Surrogate-model predictions

ML-HSE06 gives Se on O's site next to interstitial C in hexagonal La2O3 [P-3m1] (remark: shallow levels aren't counted) a (8+/6+) charge transition level above the VBM of 0.34 eV.

ML-predicted HSE06 gives interstitial C next to interstitial Na in alpha-quartz SiO2 [P3221] (remark: shallow levels aren't counted) a (0/1−) charge transition level above the VBM of 4.47 eV.